{"compound": "amorphous 54.2SnO₂–30.2ZrO₂–11.5ZnO–4.2Ga₂O₃ (mol%)", "method": "ML-r²SCAN", "remark": "a learned potential made the glass", "static dielectric constant": 16.4}